# Machine-learning estimates for real and hypothetical materials (not simulated directly)

With an ML model of a dielectric-dependent hybrid with spin–orbit coupling, we obtain for the junction between β-Al0.75Ga1.25O3 and β-Al1.5Ga0.5O3, pseudomorphic on β-Al0.5Ga1.5O3(010) (remark: this method failed a lab check) an electron barrier from the first layer into the second of 0.72 eV.

With an ML model of a dielectric-dependent hybrid with spin–orbit coupling, we obtain for the junction between β-Al0.5In0.25Ga1.25O3 and β-Al0.75Ga1.25O3, pseudomorphic on β-In0.25Ga1.75O3(001) (remark: this method failed a lab check) an electron barrier from the first layer into the second of 0.37 eV.

With an ML model of a dielectric-dependent hybrid with spin–orbit coupling, we obtain for the junction between KTaO3 and KTa0.5Sb0.5O3, pseudomorphic on PrScO3(001) (remark: this method failed a lab check) an electron barrier from the first layer into the second of 0.71 eV.

Calculations on the junction between Y0.5Bi0.5ScO3 and PbTiO3, pseudomorphic on SrTiO3(001) with an ML model of a dielectric-dependent hybrid with spin–orbit coupling (remark: this method failed a lab check) yield an electron barrier from the first layer into the second of -1.73 eV.

With an ML model of a dielectric-dependent hybrid with spin–orbit coupling, we obtain for the junction between β-Al0.75Ga1.25O3 and β-AlGaO3, pseudomorphic on β-Al0.75In0.25GaO3(010) (remark: this method failed a lab check) an electron barrier from the first layer into the second of 0.31 eV.

With an ML model of a dielectric-dependent hybrid with spin–orbit coupling, we obtain for the junction between NaTaO3 and KNbO3, pseudomorphic on GdGaO3(001) (remark: this method failed a lab check) an electron barrier from the first layer into the second of -1.18 eV.

Calculations on the junction between β-Ga2O3 and β-Al0.25Ga1.75O3, pseudomorphic on β-Al0.75In0.25ScO3(010) with an ML model of a dielectric-dependent hybrid with spin–orbit coupling (remark: this method failed a lab check) yield an electron barrier from the first layer into the second of 0.26 eV.

Calculations on the junction between β-AlGaO3 and β-AlIn0.25Ga0.75O3, pseudomorphic on β-Al1.5Ga0.5O3(010) with an ML model of a dielectric-dependent hybrid with spin–orbit coupling (remark: this method failed a lab check) yield an electron barrier from the first layer into the second of -0.60 eV.

Calculations on the junction between CaSnO3 and Ba0.5Pb0.5Hf0.25Ti0.75O3, pseudomorphic on NaNbO3(001) with an ML model of a dielectric-dependent hybrid with spin–orbit coupling (remark: this method failed a lab check) yield an electron barrier from the first layer into the second of -0.98 eV.

Calculations on the junction between KNbO3 and CaTiO3, pseudomorphic on LaScO3(001) with an ML model of a dielectric-dependent hybrid with spin–orbit coupling (remark: this method failed a lab check) yield an electron barrier from the first layer into the second of 0.70 eV.

Calculations on the junction between LaScO3 and La0.5Y0.5Al0.25Lu0.75O3, pseudomorphic on KTaO3(001) with an ML model of a dielectric-dependent hybrid with spin–orbit coupling (remark: this method failed a lab check) yield an electron barrier from the first layer into the second of 0.65 eV.

With an ML model of a dielectric-dependent hybrid with spin–orbit coupling, we obtain for the junction between BaSn0.5Ge0.5O3 and LaScO3, pseudomorphic on LaScO3(001) (remark: this method failed a lab check) an electron barrier from the first layer into the second of 3.95 eV.

Calculations on the junction between SrHfO3 and BaSnO3, pseudomorphic on NdScO3(001) with an ML model of a dielectric-dependent hybrid with spin–orbit coupling (remark: this method failed a lab check) yield an electron barrier from the first layer into the second of -3.04 eV.

Calculations on the junction between Sr0.5Pb0.5Zr0.25Sn0.75O3 and Sr0.5Pb0.5ZrO3, pseudomorphic on LaScO3(001) with an ML model of a dielectric-dependent hybrid with spin–orbit coupling (remark: this method failed a lab check) yield an electron barrier from the first layer into the second of 0.28 eV.

Calculations on the junction between CaSn0.5Ti0.5O3 and K0.5Ag0.5Nb0.75Sb0.25O3, pseudomorphic on SrTiO3(001) with an ML model of a dielectric-dependent hybrid with spin–orbit coupling (remark: this method failed a lab check) yield an electron barrier from the first layer into the second of -1.79 eV.

Calculations on PbHfO3/SrZr0.75Ti0.25O3 on PbSnO3(001) with an ML model of a dielectric-dependent hybrid with spin–orbit coupling (remark: this method failed a lab check) yield an electron barrier from the first layer into the second of 0.18 eV.